Crystal  Symmetry  Method  Bulk modulus [GPa]
La2NbGe5Ir  P4/mmm  ML-r2SCAN+rVV10  108
MgSb₂Pd₄RuSe₂  P6̄m2  ML-DFT-r2SCAN  119
Zr₉Nb₅N₈  R3̄m  ML-DFT-r2SCAN  219
ZrFe₂Sn₂  I4/mmm  ML-DFT-r2SCAN  102